* BaTiO$_{3}$/NaSbO$_{3}$ heterojunction (substrate: BaTiO$_{3}$(001)): an ML model of a dielectric-dependent hybrid + spin-orbit coupling (remark: this method failed a lab check) VBO (BaTiO$_{3}$ relative to NaSbO$_{3}$) 0.82 eV
* β-AlGaO$_{3}$/β-(Al$_{x}$Ga$_{1-x}$)$_{2}$O$_{3}$ (x = 0.375) heterojunction (substrate: β-Al$_{0.5}$Ga$_{1.5}$O$_{3}$(001)): an ML model of a dielectric-dependent hybrid + spin-orbit coupling (remark: this method failed a lab check) VBO (β-AlGaO$_{3}$ relative to β-Al$_{0.75}$Ga$_{1.25}$O$_{3}$) -0.05 eV
* NaNbO$_{3}$/NaTa$_{x}$Sb$_{1-x}$O$_{3}$ (x = 0.5) heterojunction (substrate: GdScO$_{3}$(001)): an ML model of a dielectric-dependent hybrid + spin-orbit coupling (remark: this method failed a lab check) VBO (NaNbO$_{3}$ relative to NaTa$_{0.5}$Sb$_{0.5}$O$_{3}$) 0.53 eV
* LaAl0.5Lu0.5O3/KNbO3 on SrTiO3(001): an ML model of a dielectric-dependent hybrid + spin-orbit coupling (remark: this method failed a lab check) VBO (LaAl$_{0.5}$Lu$_{0.5}$O$_{3}$ relative to KNbO$_{3}$) 0.28 eV
* Ba$_{x}$Sr$_{1-x}$HfO$_{3}$ (x = 0.5)/BaSn$_{x}$Ge$_{1-x}$O$_{3}$ (x = 0.75) heterojunction (substrate: LaInO$_{3}$(001)): an ML model of a dielectric-dependent hybrid + spin-orbit coupling (remark: this method failed a lab check) VBO (Ba$_{0.5}$Sr$_{0.5}$HfO$_{3}$ relative to BaSn$_{0.75}$Ge$_{0.25}$O$_{3}$) -0.22 eV
* β-Al0.75Ga1.25O3/β-AlIn0.5Ga0.5O3 on β-Al0.75In0.25GaO3(−201): an ML model of a dielectric-dependent hybrid + spin-orbit coupling (remark: this method failed a lab check) VBO (β-Al$_{0.75}$Ga$_{1.25}$O$_{3}$ relative to β-AlIn$_{0.5}$Ga$_{0.5}$O$_{3}$) -0.35 eV
* β-(Al$_{x}$Ga$_{1-x}$)$_{2}$O$_{3}$ (x = 0.125)/β-Al$_{x}$In$_{1-x}$GaO$_{3}$ (x = 0.5) heterojunction (substrate: β-Ga$_{2}$O$_{3}$(010)): an ML model of a dielectric-dependent hybrid + spin-orbit coupling (remark: this method failed a lab check) VBO (β-Al$_{0.25}$Ga$_{1.75}$O$_{3}$ relative to β-Al$_{0.5}$In$_{0.5}$GaO$_{3}$) -0.19 eV
* PbSnO$_{3}$/KTaO$_{3}$ heterojunction (substrate: BiSc$_{0.75}$In$_{0.25}$O$_{3}$(001)): an ML model of a dielectric-dependent hybrid + spin-orbit coupling (remark: this method failed a lab check) VBO (PbSnO$_{3}$ relative to KTaO$_{3}$) 0.50 eV
* β-AlIn$_{x}$Ga$_{1-x}$O$_{3}$ (x = 0.25)/β-Al$_{0.25}$In$_{0.25}$Ga$_{1.5}$O$_{3}$ heterojunction (substrate: β-Ga$_{2}$O$_{3}$(010)): an ML model of a dielectric-dependent hybrid + spin-orbit coupling (remark: this method failed a lab check) VBO (β-AlIn$_{0.25}$Ga$_{0.75}$O$_{3}$ relative to β-Al$_{0.25}$In$_{0.25}$Ga$_{1.5}$O$_{3}$) -0.09 eV
* LaGa$_{x}$Y$_{1-x}$O$_{3}$ (x = 0.25)/LaSc$_{x}$In$_{1-x}$O$_{3}$ (x = 0.5) heterojunction (substrate: SrHf$_{0.5}$Ge$_{0.5}$O$_{3}$(001)): an ML model of a dielectric-dependent hybrid + spin-orbit coupling (remark: this method failed a lab check) VBO (LaGa$_{0.25}$Y$_{0.75}$O$_{3}$ relative to LaSc$_{0.5}$In$_{0.5}$O$_{3}$) 0.00 eV
* La0.5Bi0.5Al0.75Sc0.25O3/NaSbO3 on KTaO3(001): an ML model of a dielectric-dependent hybrid + spin-orbit coupling (remark: this method failed a lab check) VBO (La$_{0.5}$Bi$_{0.5}$Al$_{0.75}$Sc$_{0.25}$O$_{3}$ relative to NaSbO$_{3}$) 0.88 eV
* KTaO$_{3}$/BaZrO$_{3}$ heterojunction (substrate: KTa$_{0.75}$Nb$_{0.25}$O$_{3}$(001)): an ML model of a dielectric-dependent hybrid + spin-orbit coupling (remark: this method failed a lab check) VBO (KTaO$_{3}$ relative to BaZrO$_{3}$) 0.07 eV
* La₀.₅Bi₀.₅ScO₃/BiAl₀.₅Sc₀.₅O₃ heterojunction on a (001) Ca₀.₅Pb₀.₅TiO₃ substrate: an ML model of a dielectric-dependent hybrid + spin-orbit coupling (remark: this method failed a lab check) VBO (La$_{0.5}$Bi$_{0.5}$ScO$_{3}$ relative to BiAl$_{0.5}$Sc$_{0.5}$O$_{3}$) 0.19 eV
* PbZr0.75Ti0.25O3/SrZr0.75Ti0.25O3 on KTa0.75Nb0.25O3(001): an ML model of a dielectric-dependent hybrid + spin-orbit coupling (remark: this method failed a lab check) VBO (PbZr$_{0.75}$Ti$_{0.25}$O$_{3}$ relative to SrZr$_{0.75}$Ti$_{0.25}$O$_{3}$) 1.23 eV
* Sr$_{0.5}$Pb$_{0.5}$Sn$_{0.75}$Ti$_{0.25}$O$_{3}$/LaScO$_{3}$ heterojunction (substrate: SrHfO$_{3}$(001)): an ML model of a dielectric-dependent hybrid + spin-orbit coupling (remark: this method failed a lab check) VBO (Sr$_{0.5}$Pb$_{0.5}$Sn$_{0.75}$Ti$_{0.25}$O$_{3}$ relative to LaScO$_{3}$) 0.60 eV
* Y$_{x}$Bi$_{1-x}$GaO$_{3}$ (x = 0.5)/Ca$_{0.5}$Pb$_{0.5}$Sn$_{0.75}$Ge$_{0.25}$O$_{3}$ heterojunction (substrate: SrTiO$_{3}$(001)): an ML model of a dielectric-dependent hybrid + spin-orbit coupling (remark: this method failed a lab check) VBO (Y$_{0.5}$Bi$_{0.5}$GaO$_{3}$ relative to Ca$_{0.5}$Pb$_{0.5}$Sn$_{0.75}$Ge$_{0.25}$O$_{3}$) 0.22 eV
* LaScO$_{3}$/PbTiO$_{3}$ heterojunction (substrate: GdScO$_{3}$(001)): an ML model of a dielectric-dependent hybrid + spin-orbit coupling (remark: this method failed a lab check) VBO (LaScO$_{3}$ relative to PbTiO$_{3}$) -1.08 eV
* SrZr$_{x}$Ti$_{1-x}$O$_{3}$ (x = 0.75)/Ba$_{x}$Pb$_{1-x}$HfO$_{3}$ (x = 0.5) heterojunction (substrate: GdScO$_{3}$(001)): an ML model of a dielectric-dependent hybrid + spin-orbit coupling (remark: this method failed a lab check) VBO (SrZr$_{0.75}$Ti$_{0.25}$O$_{3}$ relative to Ba$_{0.5}$Pb$_{0.5}$HfO$_{3}$) -0.78 eV
* K0.5Ag0.5TaO3/SrZr0.5Sn0.5O3 on KTaO3(001): an ML model of a dielectric-dependent hybrid + spin-orbit coupling (remark: this method failed a lab check) VBO (K$_{0.5}$Ag$_{0.5}$TaO$_{3}$ relative to SrZr$_{0.5}$Sn$_{0.5}$O$_{3}$) 0.78 eV
* K$_{x}$Na$_{1-x}$TaO$_{3}$ (x = 0.5)/SrSnO$_{3}$ heterojunction (substrate: SrTiO$_{3}$(001)): an ML model of a dielectric-dependent hybrid + spin-orbit coupling (remark: this method failed a lab check) VBO (K$_{0.5}$Na$_{0.5}$TaO$_{3}$ relative to SrSnO$_{3}$) 0.41 eV
* K$_{0.5}$Na$_{0.5}$Ta$_{0.5}$Nb$_{0.5}$O$_{3}$/YScO$_{3}$ heterojunction (substrate: SrTiO$_{3}$(001)): an ML model of a dielectric-dependent hybrid + spin-orbit coupling (remark: this method failed a lab check) VBO (K$_{0.5}$Na$_{0.5}$Ta$_{0.5}$Nb$_{0.5}$O$_{3}$ relative to YScO$_{3}$) -0.05 eV
* CaZrO$_{3}$/Ba$_{x}$Sr$_{1-x}$TiO$_{3}$ (x = 0.5) heterojunction (substrate: KTaO$_{3}$(001)): an ML model of a dielectric-dependent hybrid + spin-orbit coupling (remark: this method failed a lab check) VBO (CaZrO$_{3}$ relative to Ba$_{0.5}$Sr$_{0.5}$TiO$_{3}$) -0.81 eV
* LaLuO3/SrSnO3 on Ba0.5Sr0.5Zr0.75Sn0.25O3(001): an ML model of a dielectric-dependent hybrid + spin-orbit coupling (remark: this method failed a lab check) VBO (LaLuO$_{3}$ relative to SrSnO$_{3}$) 0.94 eV
* BaTiO$_{3}$/KTa$_{x}$Nb$_{1-x}$O$_{3}$ (x = 0.5) heterojunction (substrate: SrTiO$_{3}$(001)): an ML model of a dielectric-dependent hybrid + spin-orbit coupling (remark: this method failed a lab check) VBO (BaTiO$_{3}$ relative to KTa$_{0.5}$Nb$_{0.5}$O$_{3}$) 0.47 eV